ML estimates (not simulated directly)

1. CrB in contact with AlGaAs2 (110): ML-r²SCAN interface energy 2.15 J/m²
2. thallium nickel iridium oxide (Tl2Ni4Ir2O11) in R3m, rhombohedral: ML-r²SCAN+U bulk modulus 145 GPa
3. In0.8125Ga0.1875As/Zn0.1875Cd0.3125Mg0.5Se, pseudomorphic on GaSb(110): ML-HSE06 with spin–orbit coupling (remark: this method failed a lab check) hole barrier from the first layer into the second 1.25 eV
4. tetragonal Ba2PbO4 (001)/rhombohedral MoS2 (0001) heterojunction: ML-r²SCAN+rVV10 with HSE06 band edges valence offset (film less substrate) 0.02 eV
5. K in hcp Co at 850 K: ML-r²SCAN free energy of segregation to grain boundaries -1.71 eV
6. rhombohedral Ge4As2Te7 (0001)/cubic LiCl (100) heterojunction, lattice match 2: ML-r²SCAN+rVV10 with HSE06 band edges valence offset (film less substrate) 3.46 eV
7. orthorhombic RuAl2 (111)/cubic C (111) heterojunction: ML-r²SCAN+rVV10 with HSE06 band edges valence offset (film less substrate) 1.49 eV
8. mercuric chromate in Fdd2, orthorhombic: ML-HSE electronic permittivity 4.30
9. In0.0625Al0.9375Sb/AlAs0.1875Sb0.8125, pseudomorphic on CdS0.625Se0.375(001): ML-HSE06 with spin–orbit coupling (remark: this method failed a lab check) electron barrier from the first layer into the second 0.01 eV
10. IrPd2Ga2 intermetallic in Cmmm, orthorhombic, (111) face: ML-r²SCAN adsorption energy of OH by r2SCAN -0.14 eV
11. Ba5Pb3Cl in C2/m: ML-r²SCAN+D4 bulk modulus 23.5 GPa
12. Si0.03125Ge0.96875/Si0.46875Ge0.53125, pseudomorphic on Ge(001): ML-HSE06 with spin–orbit coupling (remark: this method failed a lab check) hole barrier from the first layer into the second 0.25 eV
13. cesium lead rhodium chloride (CsPbRhCl6) in P312, trigonal: ML-r²SCAN+rVV10 mean electron effective mass 6.1 electron masses
14. Cs2TeCl6 in Fm-3m: ML-r²SCAN+rVV10 (remark: without LO-TO splitting) highest zone-center phonon frequency 278 cm⁻¹
15. Ti6PoBi in Pm-3, cubic: ML-r²SCAN shear modulus 51 GPa
16. iron indium fluoride (FeInF6) in R-3, rhombohedral: ML-r²SCAN+U (remark: without LO-TO splitting) highest zone-center phonon frequency 605 cm⁻¹
17. CaMg8Cu4 intermetallic in I4/mmm, tetragonal: ML-r²SCAN plasma frequency 5.40 eV
18. Cm AlGa3N4(010) [wurtzite (11-20)] on P4/nmm Ba2OTe(001): ML-r²SCAN+rVV10 with HSE06 band edges valence offset (film less substrate) -0.88 eV
19. AlAg2BO4 in P-42m, tetragonal: ML-r²SCAN hole mass 2.07 m_e
20. In0.4375Ga0.5625Sb/InP, pseudomorphic on In0.5Ga0.5As(110): ML-HSE06 with spin–orbit coupling (remark: this method failed a lab check) hole barrier from the first layer into the second 1.50 eV
21. (100)-oriented C6H14S4 surface in C2/c, monoclinic: ML-r²SCAN+rVV10 ionization potential 4.59 eV
22. Mg6CdO7 in R-3m, interstitial O: ML-HSE (remark: further charges may be stable) transition level above valence band (+1/0) 0.51 eV
23. In0.6875Ga0.3125As/In0.25Al0.25Ga0.5As0.3125Sb0.6875, pseudomorphic on InP(001): ML-HSE06 with spin–orbit coupling (remark: this method failed a lab check) hole barrier from the first layer into the second -0.53 eV
24. beryllium hafnium oxide (Be3Hf2O7) in P-42_1m, tetragonal, (001) face: ML-r²SCAN ionization potential 6.81 eV